Calculated results with some random noise added

approximate DFT-HSE06 predicts that a nearest-neighbor Sr(Hf)–C(O) pair in ferroelectric orthorhombic HfO2 has a trap level Et − Ev (-3/-2) of 3.97 eV.
approximate DFT-HSE06 gives a nearest-neighbor Li(Al)–C(N) pair in wurtzite AlN (remark: C_N–Li_Al(+4) can rearrange into a lower defect; C_N–Li_Al(+4) may not be converged; C_N–Li_Al(+3) can rearrange into a lower defect; C_N–Li_Al can rearrange into a lower defect) a trap level Et − Ev (+3/+4) of 0.99 eV.